Estimated by a model fitted to DFT

Compound & Space group & System & Method & Result \\
\hline
beta-Si3N4 & - & 1NN complex of a single In atom replacing Si with O at an interstitial site & ML-estimated HSE06 & fixed-charge binding energy (q = -1) 0.24 eV \\
hexagonal GaN & - & Co interstitial next to a Cr atom at an interstitial site & ML-estimated HSE06 & neutral complex dissociation energy 0.69 eV \\
bixbyite Sc2O3 & - & Sn on Sc's site next to a vacancy of O & ML-estimated HSE06 & binding energy, neutral complex from neutral partners 1.78 eV \\
diamond & - & first-neighbour pair formed by Ga on the C sublattice and substitutional Ge on the C site & surrogate HSE06 & pair binding energy for a Fermi level at the conduction band's bottom -2.73 eV \\
bixbyite In2O3 & - & nearest-neighbour configuration of Ag at a site normally held by In and the Si_In substitutional defect & ML-HSE06 & energy gain upon Ag_In(-1) + Si_In(+1) → Ag_In–Si_In(0) 0.98 eV \\
anatase TiO2 & I41/amd & Sc on Ti's site next to a vacancy of O & ML-estimated HSE06 & E_B (neutral) 2.94 eV \\
wurtzite ZnO & P63mc & first-neighbour pair formed by the F interstitial and one Mn atom in an interstitial position & ML-predicted HSE06 & pair binding energy for a Fermi level at mid-gap 1.44 eV \\
4H-SiC & P63mc & Al_Si-Ge_C complex & ML-predicted HSE06 & energy released by the reaction Al_Si(-1) + Ge_C(0) → Al_Si–Ge_C(-1) -0.26 eV \\
monoclinic HfO2 & - & one Mn atom in an interstitial position next to interstitial Ni & surrogate HSE06 & complex binding energy with E_F at the host's own trapped hole's level -2.95 eV \\
2H-MoS2 & - & nearest-neighbor pair of a Mn interstitial and C in place of one Mo atom & ML-estimated HSE06 & energy released by the reaction C_Mo(-1) + Mn_i(+1) → C_Mo–Mn_i(0) 2.49 eV \\
β-Ga2O3 & C2/m & first-neighbour pair formed by Na at a site normally held by Ga and interstitial O & ML-HSE06 & binding energy (positive if they attract) (Fermi level at the host's own trapped hole's level) 1.57 eV \\
CuAu-type InGaAs2 & - & substitutional Te on the As sublattice beside Mg in place of one In atom, an ordered alloy & ML-estimated HSE06 & binding energy (positive if they attract) (Mg_In(-1) + Te_As(+1) → Mg_In–Te_As(0)) 0.43 eV \\
ZnTe & F-43m & Ta_Zn-V_Zn complex & estimated HSE06 & defect-pair binding energy for Ta_Zn(+1) + v_Zn(-1) → Ta_Zn–v_Zn(0) 0.47 eV \\
α-quartz SiO2 & P3221 & Be interstitial beside a Zr_Si substitution & ML-predicted HSE06 & binding energy (positive if they attract) (between neutral defects) 0.65 eV \\
germanium & - & C substituting for Ge next to a Te atom occupying a Ge site & ML-HSE06 & binding energy of the pair in charge state +2 -0.21 eV \\
cubic BAs & F-43m & vacancy of As next to interstitial Li & estimated HSE06 & neutral binding energy 2.46 eV \\
InGaZnO4 & P2/m & Ca occupying one In site and the Ga vacancy on neighbouring sites, an ordered alloy & ML-estimated HSE06 & fixed-charge binding energy (q = -1) 0.31 eV \\
wurtzite AlN & - & rhenium in place of one aluminum atom beside beryllium at an aluminum site & surrogate HSE06 & binding energy (positive if they attract) (Be_Al(-1) + Re_Al(+2) → Be_Al–Re_Al(+1)) 1.16 eV \\
silicon & - & Ge at a site normally held by Si next to K substituting for Si & surrogate HSE06 & binding energy (Fermi level at the conduction band's bottom) 0.19 eV \\
rock-salt MgO & - & Ba_Mg substitution beside Ag replacing a Mg atom & ML-HSE06 & binding energy for E_F pinned at the valence band's top -0.08 eV \\
baddeleyite (ZrO2) & - & nearest-neighbor pair of S in place of one O atom and La in place of one Zr atom & ML-predicted HSE06 & fixed-charge binding energy (q = -2) 0.31 eV \\
θ-Al2O3 & - & Sn_Al-H_i complex & surrogate HSE06 & binding energy (positive if they attract) (Sn_Al(+1) + H_i(+1) → Sn_Al–H_i(+2)) -0.55 eV \\
BN & F-43m & nearest-neighbour configuration of the La-on-B substitution and a single Cd atom replacing B & ML-HSE06 & fixed-charge binding energy for Cd_B(0) + La_B(0) → Cd_B–La_B(0) 0.87 eV \\
cuprite (Cu2O) & - & Nb at a Cu site paired with a Fe interstitial & ML-predicted HSE06 & binding energy associated with Nb_Cu(+1) + Fe_i(+1) → Nb_Cu–Fe_i(+2) -0.06 eV \\